ML-HSE06+D3 predicts that Cd3Zn(OH)SeO2Cl (space group P21/m) has a predicted band gap of 1.9 eV.
ML-r²SCAN+rVV10 gives glassy Ge31Sb29Te28Se12 (remark: a learned potential made the glass) a mass density of 5.6 g/cc.
ML-r²SCAN+rVV10 predicts that Cr at infinite dilution in monoclinic Sb (space group C2/m, monoclinic) has an enthalpy of dissolution of the solute from its elemental form of 0.9 eV.
ML-r2SCAN gives glassy Ga16Al7Te35Se42 (remark: a learned potential made the glass) an εs of 20.
ML-HSE06 predicts that monoclinic CsRbBi2O4 (space group C2, monoclinic) has a predicted band gap of 3.3 eV.
ML-r2SCAN predicts that hexagonal CaCu2Al (space group P63/mmc, hexagonal) has a ΔEf of -0.3 eV atom⁻¹.
ML-r2SCAN predicts that tetragonal YMgIn3Cu2S8 (space group I-42d, tetragonal) has a hole eff. mass of 2.7 m_e.
ML-HSE06 predicts that glassy Si0.6Mg0.4O0.868N0.488 (remark: a learned potential made the glass) has a predicted bandgap energy with band tails included of 4.2 eV.